Estimated by a model fitted to DFT

Calculations on Rb$_2$O (110) with a SnO$_2$ (110) overlayer with estimated r2SCAN+rVV10 yield a work of separation of 1.65 J/m².
With estimated r2SCAN+rVV10, we obtain for RbO (001) with a LaS (100) overlayer (remark: this method failed a lab check: work of separation) a work of separation of 0.21 J/m².
With estimated r2SCAN+rVV10, we obtain for Ni$_2$In$_3$ (0001) with a NiS (11$\bar{2}$0) overlayer a work of separation of 1.63 J/m².
With estimated r2SCAN+rVV10, we obtain for NaI (110) with a Sn (100) overlayer (remark: this method failed a lab check: work of separation) a work of separation of 0.29 J/m².